Surrogate-model predictions

Bi2Te2S(0001) on hafnium oxide (010) [Pbca]; estimated r2SCAN+rVV10; work of interfacial separation 0.38 J/m2
carbon(001) (diamond structure) covered by nickel(001); estimated r2SCAN+rVV10 (remark: this method failed its lab check); work of separation (WoS) 3.68 J/m2
I4/mmm In(101) on F-43m GaP(111)B; estimated r2SCAN+rVV10 (remark: this method failed a lab check: work of separation); work of interfacial separation 1.38 J/m2
magnesium pyrovanadate (010) on copper indium sulfide (101); estimated r2SCAN+rVV10; work of interfacial separation 0.44 J/m2
Nb3Si2(110) on InGaP2(100) [zincblende (110)]; estimated r2SCAN+rVV10 (remark: this method failed a lab check: work of separation); work of interfacial separation 2.99 J/m2
gallium arsenide (100) on zinc aluminum selenide (100); estimated r2SCAN+rVV10; work of interfacial separation 1.25 J/m2
Pm-3n Mo3Ge(111) on P-31m InSiTe3(0001); estimated r2SCAN+rVV10 (remark: this method failed a lab check: work of separation); work of interfacial separation 2.52 J/m2
hexagonal cadmium selenide (11-20) on zinc monoarsenide (100); estimated r2SCAN+rVV10; work of interfacial separation 0.64 J/m2
lithium fluoride (100) on NdSF(001); estimated r2SCAN+rVV10; work of interfacial separation 0.35 J/m2
yttrium orthovanadate (110) (zircon type) covered by cobalt(0001); estimated r2SCAN+rVV10 (remark: this method failed a lab check: a work of adhesion's change between two substrates); work of separation (WoS) 1.15 J/m2
Ta2AlC(0001) on Ir3Si(001); estimated r2SCAN+rVV10; work of interfacial separation 6.99 J/m2
cadmium bromide (0001) [4H polytype] on indium monosulfide (010); estimated r2SCAN+rVV10; work of interfacial separation 0.18 J/m2
niobium digermanide (0001) on copper monotelluride (001); estimated r2SCAN+rVV10; work of interfacial separation 0.89 J/m2
Ti5Si4(001) on SrMg(100); estimated r2SCAN+rVV10; work of interfacial separation 2.24 J/m2
niobium arsenide (001) on aluminum arsenide (100); estimated r2SCAN+rVV10 (remark: this method failed a lab check: work of separation); work of interfacial separation 2.4 J/m2
thallium(III) fluoride (010) on CuBSe2(101); estimated r2SCAN+rVV10; work of interfacial separation 1.06 J/m2
dititanium nitride (111) (anti-rutile type) covered by lanthanum(111); estimated r2SCAN+rVV10 (remark: this method has passed no lab check, and failed one on pairs that react); work of separation (WoS) 2.24 J/m2
manganese sulfide (100) on copper gallium sulfide (110); estimated r2SCAN+rVV10; work of interfacial separation 0.7 J/m2
platinum monogermanide (001) on platinum manganese (110); estimated r2SCAN+rVV10; work of interfacial separation 2.79 J/m2
Ir3Si4(100) on dimolybdenum boride (101); estimated r2SCAN+rVV10; work of interfacial separation 4.84 J/m2
molybdenum monoboride (001) on holmium(0001); estimated r2SCAN+rVV10; work of interfacial separation 3.7 J/m2
Pm-3m CsHgF3(100) on F-43m CdTe(110); estimated r2SCAN+rVV10; work of interfacial separation 0.87 J/m2
Pm-3m YAg(110) on R-3 Mo3Te4(10-11); estimated r2SCAN+rVV10; work of interfacial separation 1.84 J/m2
niobium digermanide (10-10) on hexagonal cadmium selenide (11-20); estimated r2SCAN+rVV10 (remark: this method failed a lab check: work of separation); work of interfacial separation 1.2 J/m2
titanium disilicide (010) [Cmcm] on Pt2B(0001); estimated r2SCAN+rVV10; work of interfacial separation 3.95 J/m2
titanium diantimonide (110) on Ti5Si4(001); estimated r2SCAN+rVV10; work of interfacial separation 2.52 J/m2
Cu3Al(021) on Ta2GaC(0001); estimated r2SCAN+rVV10; work of interfacial separation 4.18 J/m2
tin dioxide (100) (rutile type) covered by platinum(001); estimated r2SCAN+rVV10 (remark: this method failed a lab check: a work of adhesion's change between two substrates); work of separation (WoS) 1.76 J/m2
NbAu2(10-10) on chromium(110); estimated r2SCAN+rVV10; work of interfacial separation 4.34 J/m2
Pd4Se(100) on gold(111); estimated r2SCAN+rVV10; work of interfacial separation 2.97 J/m2
holmium monosulfide (100) on HfRu(111); estimated r2SCAN+rVV10; work of interfacial separation 2.59 J/m2
titanium nitride (100) on palladium(100); estimated r2SCAN+rVV10; work of interfacial separation 2.76 J/m2